Machine-learning estimates, not calculations

ML-estimated r2SCAN+rVV10 gives Ru(0001)/Ti-terminated Ti$_{5}$Si$_{3}$(0001) (remark: this method has passed no lab check, and failed one on pairs that react) an interfacial work of separation of 4.82 J m-2. ML-estimated r2SCAN+rVV10 predicts that a hexagonal Zn(0001)/monoclinic Ta$_{2}$Te$_{3}$(20$\bar{1}$) stack has an interfacial work of separation of 0.52 J m-2. ML-estimated r2SCAN+rVV10 gives a monoclinic TiO(001)/tetragonal FePt(101) stack an interfacial work of separation of 3.03 J m-2. ML-estimated r2SCAN+rVV10 predicts that Im-3m V(100) on Pm-3m NdZn(110) has an interfacial work of separation of 2.9 J m-2. ML-estimated r2SCAN+rVV10 predicts that a rhombohedral Ti$_{5}$Al$_{2}$C$_{3}$(0001)/orthorhombic PtSi(101) stack has an interfacial work of separation of 4.4 J m-2. ML-estimated r2SCAN+rVV10 gives a cubic CoAl(100)/delafossite PtCoO$_{2}$(11$\bar{2}$0) stack an interfacial work of separation of 3.61 J m-2. ML-estimated r2SCAN+rVV10 gives Fm-3m Cu(100) on P-43m Cu3VSe4(100) (remark: this method failed a lab check: work of separation) an interfacial work of separation of 1.13 J m-2. ML-estimated r2SCAN+rVV10 gives a cubic CsF(100)/hexagonal Si$_{3}$N$_{4}$(10$\bar{1}$0) stack an interfacial work of separation of 1.36 J m-2. ML-estimated r2SCAN+rVV10 predicts that a body-centered tetragonal In(101)/hexagonal Mg(10$\bar{1}$0) stack has an interfacial work of separation of 1.27 J m-2. ML-estimated r2SCAN+rVV10 gives CoAl(110)/rutile-structured SiO$_{2}$(110) (remark: this method failed a lab check: a work of adhesion's change between two substrates) an interfacial work of separation of 1.13 J m-2. ML-estimated r2SCAN+rVV10 predicts that Im-3m V(100) on Fd-3m PrPt2(111) has an interfacial work of separation of 3.54 J m-2. ML-estimated r2SCAN+rVV10 gives an orthorhombic NbB(111)/orthorhombic BaZnF$_{4}$(010) stack (remark: this method failed a lab check: work of separation) an interfacial work of separation of 1 J m-2. ML-estimated r2SCAN+rVV10 gives a tetragonal ZrO$_{2}$(100)/orthorhombic LiC(011) stack an interfacial work of separation of 1.52 J m-2. ML-estimated r2SCAN+rVV10 predicts that an orthorhombic Sb$_{2}$S$_{3}$(100)/chalcopyrite AgGaTe$_{2}$(101) stack has an interfacial work of separation of 0.22 J m-2. ML-estimated r2SCAN+rVV10 gives Im-3m Fe(110) on Fm-3m LaSb(100) an interfacial work of separation of 2.15 J m-2. ML-estimated r2SCAN+rVV10 predicts that a B$_{27}$-TiB(001)/cubic V$_{3}$Si(100) stack has an interfacial work of separation of 5.01 J m-2. ML-estimated r2SCAN+rVV10 gives a cubic SnTe(100)/rock-salt LiF(100) stack an interfacial work of separation of 0.23 J m-2. ML-estimated r2SCAN+rVV10 predicts that a fcc Pb(100)/cubic Mo$_{3}$Ga(111) stack has an interfacial work of separation of 2.49 J m-2. ML-estimated r2SCAN+rVV10 gives a bcc V(110)/hexagonal NiSb(0001) stack an interfacial work of separation of 4.25 J m-2. ML-estimated r2SCAN+rVV10 gives Pm-3m CoGa(110) on C2/m NbAs2(20-1) an interfacial work of separation of 2.34 J m-2. ML-estimated r2SCAN+rVV10 gives a hexagonal ZnO(10$\bar{1}$0)/orthorhombic BaCO$_{3}$(001) stack an interfacial work of separation of 1.09 J m-2. ML-estimated r2SCAN+rVV10 predicts that a δ-UO$_{3}$(100)/monoclinic Al$_{2}$O$_{3}$(100) stack has an interfacial work of separation of 0.61 J m-2. ML-estimated r2SCAN+rVV10 gives a cubic TiW(111) [bcc (111)]/B2 TbMg(110) stack an interfacial work of separation of 2.99 J m-2. ML-estimated r2SCAN+rVV10 gives a cubic SnF$_{3}$(110)/tetragonal La$_{2}$O$_{2}$Te(103) stack an interfacial work of separation of 0.67 J m-2.